Values estimated by a neural network for materials that may not exist.

Ca28Ag2SnPd27Au7 (Pmm2, No. 25) by ML-r²SCAN -> shear modulus of elasticity 26 GPa
tetragonal Ba3In2O6(001) covered by rhombohedral LiCoO2(10-14) by ML-r²SCAN+rVV10 with HSE06 band edges -> valence band offset E_v(LiCoO2) − E_v(Ba3In2O6) 0.3 eV
TiO2(100) (P4_2/mnm) covered by cubic IrP3(110) by ML-r²SCAN+rVV10 with HSE06 band edges -> valence band offset E_v(IrP3) − E_v(TiO2) 3.3 eV
amorphous Zn62As27Co11 oxide by ML-r²SCAN+rVV10 (remark: a learned potential made the glass) -> Young's modulus of elasticity 80 GPa
Li5Bi6Te12 (R-3m), (0001) surface by ML-r²SCAN+rVV10 -> electron work function 5.8 eV
(112)-oriented ScIn3 surface (I4/mmm, No. 139) by ML-r²SCAN -> electron work function 4.0 eV
Ge25Sb10Se65 glass (at.%) by an ML model of a learned potential -> mass density 4.3 g/cm³
Sb in Cu at 750 K by ML-r²SCAN -> ΔG_seg at grain boundaries -0.7 eV
film of Ta5Si3 on AlN(0001) by ML-r²SCAN -> interfacial energy σ 2.8 J/m^2
Mg10Fe2Cu10Ir3 (C2/c, No. 15) by ML-r²SCAN -> plasma frequency ω_p 2.9 eV
MnRh4Ga5 (P4/mmm, No. 123) by ML-r²SCAN -> estimated E_gap 0.0 eV
(001)-oriented calcium silicon nitride surface (P2_1/c, No. 14) by an ML model of the study of adsorption in HSE06 (starting from r²SCAN's structures) -> S adsorption energy (HSE06) -0.8 eV